- junction between Sr0.5Ca0.5HfO3 and KNbO3, (001) orientation, at the in-plane lattice constant of LaSc0.5In0.5O3: an ML model of a dielectric-dependent hybrid + spin-orbit coupling (remark: this method failed a lab check) conduction-band edge of KNbO3 above that of Sr0.5Ca0.5HfO3 -3.07 eV
- junction between PbTiO3 and CaTiO3, (001) orientation, at the in-plane lattice constant of BiAl0.75Ga0.25O3: an ML model of a dielectric-dependent hybrid + spin-orbit coupling (remark: this method failed a lab check) conduction-band edge of CaTiO3 above that of PbTiO3 0.29 eV
- La0.5Y0.5ScO3/BaSn0.25Ti0.75O3 on SrZr0.25Hf0.75O3(001): an ML model of a dielectric-dependent hybrid + spin-orbit coupling (remark: this method failed a lab check) conduction-band edge of BaSn0.25Ti0.75O3 above that of La0.5Y0.5ScO3 -2.66 eV
- β-Al1.5Ga0.5O3/β-Ga2O3 on β-AlGaO3(−201): an ML model of a dielectric-dependent hybrid + spin-orbit coupling (remark: this method failed a lab check) conduction-band edge of β-Ga2O3 above that of β-Al1.5Ga0.5O3 -1.29 eV
- β-Al0.25In0.25Ga1.5O3/β-Al0.75In0.5Ga0.75O3 on β-Al0.5Ga1.5O3(−201): an ML model of a dielectric-dependent hybrid + spin-orbit coupling (remark: this method failed a lab check) conduction-band edge of β-Al0.75In0.5Ga0.75O3 above that of β-Al0.25In0.25Ga1.5O3 0.06 eV
- junction between β-(Al0.125Ga0.875)2O3 and β-Ga2O3, (−201) orientation, at the in-plane lattice constant of β-Al2O3: an ML model of a dielectric-dependent hybrid + spin-orbit coupling (remark: this method failed a lab check) conduction-band edge of β-Ga2O3 above that of β-Al0.25Ga1.75O3 -0.20 eV
- β-Al0.75Ga1.25O3/β-In0.25Ga1.75O3 on β-Al0.25Ga1.75O3(001): an ML model of a dielectric-dependent hybrid + spin-orbit coupling (remark: this method failed a lab check) conduction-band edge of β-In0.25Ga1.75O3 above that of β-Al0.75Ga1.25O3 -0.83 eV
- junction between β-Al0.25In0.25Ga1.5O3 and β-(Al0.75In0.25)2O3, (001) orientation, at the in-plane lattice constant of β-Lu0.5Ga1.5O3: an ML model of a dielectric-dependent hybrid + spin-orbit coupling (remark: this method failed a lab check) conduction-band edge of β-Al1.5In0.5O3 above that of β-Al0.25In0.25Ga1.5O3 0.79 eV
- β-AlGaO3/β-AlIn0.25Ga0.75O3 on β-Al0.5In0.25Ga1.25O3(010): an ML model of a dielectric-dependent hybrid + spin-orbit coupling (remark: this method failed a lab check) conduction-band edge of β-AlIn0.25Ga0.75O3 above that of β-AlGaO3 -0.45 eV
- junction between β-AlIn0.5Ga0.5O3 and β-Al1.25In0.25Ga0.5O3, (001) orientation, at the in-plane lattice constant of β-Al0.5Ga1.5O3: an ML model of a dielectric-dependent hybrid + spin-orbit coupling (remark: this method failed a lab check) conduction-band edge of β-Al1.25In0.25Ga0.5O3 above that of β-AlIn0.5Ga0.5O3 0.58 eV
- junction between Sr0.5Pb0.5TiO3 and NaSbO3, (001) orientation, at the in-plane lattice constant of NdScO3: an ML model of a dielectric-dependent hybrid + spin-orbit coupling (remark: this method failed a lab check) conduction-band edge of NaSbO3 above that of Sr0.5Pb0.5TiO3 -1.38 eV
- junction between YScO3 and NaNbO3, (001) orientation, at the in-plane lattice constant of SrTiO3: an ML model of a dielectric-dependent hybrid + spin-orbit coupling (remark: this method failed a lab check) conduction-band edge of NaNbO3 above that of YScO3 -3.46 eV
- junction between β-(Al0.75In0.25)2O3 and β-Al0.5In0.5GaO3, (−201) orientation, at the in-plane lattice constant of β-In0.25Ga1.75O3: an ML model of a dielectric-dependent hybrid + spin-orbit coupling (remark: this method failed a lab check) conduction-band edge of β-Al0.5In0.5GaO3 above that of β-Al1.5In0.5O3 -0.84 eV
- β-Al1.25Ga0.75O3/β-Al1.5Ga0.5O3 on β-Ga2O3(−201): an ML model of a dielectric-dependent hybrid + spin-orbit coupling (remark: this method failed a lab check) conduction-band edge of β-Al1.5Ga0.5O3 above that of β-Al1.25Ga0.75O3 0.18 eV
- junction between LaGa0.5Y0.5O3 and LaAl0.25Sc0.75O3, (001) orientation, at the in-plane lattice constant of AgTaO3: an ML model of a dielectric-dependent hybrid + spin-orbit coupling (remark: this method failed a lab check) conduction-band edge of LaAl0.25Sc0.75O3 above that of LaGa0.5Y0.5O3 -0.49 eV
- junction between β-(In0.125Ga0.875)2O3 and β-AlIn0.25Ga0.75O3, (010) orientation, at the in-plane lattice constant of β-In0.25Ga1.75O3: an ML model of a dielectric-dependent hybrid + spin-orbit coupling (remark: this method failed a lab check) conduction-band edge of β-AlIn0.25Ga0.75O3 above that of β-In0.25Ga1.75O3 0.81 eV